Rough figures, taken from calculations and perturbed at random.

Approximate r2SCAN with HSE06 band edges puts the ΦBn for a Mo3Si contact to Si(111) (remark: this method failed its lab check) at 1.2 eV.
For Pb_Ge or Pb_Si at the Si0.5Ge0.5/Si(110) interface (areal density 1.19 × 10¹⁴ cm⁻²) (remark: the alloy is an ordered stand-in), we find the approximate hybrid DFT (HSE06) change in the band offsets of Si0.5Ge0.5 relative to Si to be -0.02 eV.
In approximate DFT (r2SCAN), the energy to transfer the dopant from the In0.25Ga0.75As interior to the interface associated with a substitutional Sn impurity (Ga or In site) at the In0.25Ga0.75As/GaAs(001) interface (areal density 1.56 × 10¹⁴ cm⁻²) is 0.1 eV.
If approximate r2SCAN+rVV10 with HSE06 band edges is used for the 2D heterostructure ZrSe2/WSeS, the resulting conduction band lineup (ZrSe2 measured from WSeS) is -1.08 eV.
